Learned estimates of DFT results for real and hypothetical materials (not simulated directly):

ML-hybrid DFT (HSE06) run on La2SiO4Se (201) surface in Pbcm, no. 57, from the bulk band edges finished: IP = 5.50 eV
ML-DFT (r2SCAN) run on AlPtYO5 (010) surface in Pbam, no. 55, from the bulk band edges finished: IP = 6.71 eV
ML-hybrid DFT (HSE06) run on Ti3HfO8 (101) surface in P21, no. 4, from the bulk band edges finished: IP = 8.50 eV
ML-hybrid DFT (HSE06) run on Ba4SiP4 (112) surface in P42/nmc, no. 137, from the bulk band edges finished: IP = 2.76 eV